{"formula": "amorphous Ho0.6Al0.4O1.5/GaN stack", "xc": "ML-r2SCAN with hybrid band edges", "remark": "a learned potential made the glass; this method failed a lab check; 4f levels left out", "conduction band offset (Ho0.6Al0.4O1.5 relative to GaN) [eV]": 1.78}
{"formula": "IrCe11YbO23", "sg": "#62", "xc": "ML-r2SCAN+U", "formation energy [eV per atom]": -3.57}
{"formula": "EuLi4N2", "sg": "#141", "case": "V_N migration, path: the easiest", "xc": "ML-r2SCAN on a learned potential's paths", "diffusion barrier [eV]": 1.73}
{"formula": "TaTi3N4(201)", "sg": "#65", "xc": "ML-r2SCAN meta-GGA", "work function φ [eV]": 2.76}
{"formula": "GaVO4", "sg": "Cmcm", "case": "Si on V's site", "xc": "ML-HSE06 hybrid DFT", "remark": "further charges may be stable", "donor level (1+/0) above E_v [eV]": 0.72}
{"formula": "amorphous Hf85Nb15 oxide", "xc": "ML-r2SCAN meta-GGA", "remark": "a learned potential made the glass", "static relative permittivity ε_r": 20.0}
{"formula": "Au2GaSbS4", "sg": "#121", "xc": "ML-r2SCAN+rVV10", "modulus of rigidity (G) [GPa]": 10.7}
{"formula": "ErSi deposited on AlGaN2 (0001)", "xc": "ML-r2SCAN with HSE06 band edges", "remark": "this method failed a lab check; 4f levels left out", "n-SBH [eV]": 0.86}
{"formula": "C10H11N3O3", "sg": "#2", "xc": "ML-HSE06 hybrid DFT", "optical dielectric constant": 2.94}
{"formula": "La4K4Se7S", "sg": "#111", "case": "K_La", "xc": "ML-r2SCAN with HSE06 band edges", "remark": "further charges may be stable", "acceptor level (0/1−) above E_v [eV]": 0.54}
{"formula": "In3La7N2", "sg": "#65", "case": "neutral V_N, N-rich", "xc": "ML-r2SCAN meta-GGA", "ΔE_f [eV]": 3.62}
{"formula": "Ge5Te2SeO2", "sg": "Pm", "case": "(100) surface, from the bulk band edges", "xc": "ML-r2SCAN+rVV10", "VBM depth below vacuum [eV]": 4.34}
{"formula": "bilayer CoC2N2S2", "xc": "ML-r2SCAN+rVV10", "remark": "this method failed a lab check", "separation energy per unit area [J m⁻²]": 0.219}
{"formula": "Bi3SbMo3W9Se20", "sg": "C2/c", "xc": "ML-r2SCAN+rVV10, without spin-orbit coupling, averaged at 300 K, over all directions", "⟨m_h*⟩ [m0]": 1.54}
{"formula": "Hg2CaLi2K3Br5Cl6", "sg": "#225", "xc": "ML-HSE06 hybrid DFT", "estimated electronic band gap [eV]": 2.98}
{"formula": "AlTi17O34", "sg": "#65", "case": "Al_Ti–Ti_Al double antisite, charge: 0", "xc": "ML-r2SCAN+U", "formation energy of a close antisite pair [eV]": -0.49}
{"formula": "GaMo2N", "sg": "#194", "case": "Mo_Ga–Ga_Mo double antisite, charge: 0", "xc": "ML-r2SCAN meta-GGA", "formation energy of a close antisite pair [eV]": 2.21}
{"formula": "potassium permanganate", "sg": "#14", "xc": "ML-r2SCAN+rVV10", "bulk modulus B [GPa]": 22.1}
{"formula": "Mg3CaSe4", "sg": "#164", "xc": "ML-HSE06, on the structure from r2SCAN+rVV10", "high-frequency dielectric constant (HSE06)": 5.15}
{"formula": "NiInBeTi2", "sg": "#123", "xc": "ML-DFT (PBEsol)", "estimated electronic band gap [eV]": 0.00}
{"formula": "WSc7N8(100)", "sg": "#225", "xc": "ML-r2SCAN meta-GGA", "F adsorption energy (r2SCAN) [eV]": -2.14}
{"formula": "amorphous Ca2Dy2O5 on InP", "xc": "ML-r2SCAN with hybrid band edges", "remark": "a learned potential made the glass; this method failed a lab check; 4f levels left out", "conduction band offset (Ca2Dy2O5 relative to InP) [eV]": 2.16}
{"formula": "WNb6Mn", "sg": "#38", "xc": "ML-r2SCAN meta-GGA", "Drude plasma energy ħΩ_p [eV]": 4.85}
{"formula": "TiBa2F6", "sg": "#4", "xc": "ML-r2SCAN+U+rVV10", "remark": "without LO-TO splitting", "ω_max(Γ) [cm^-1]": 486}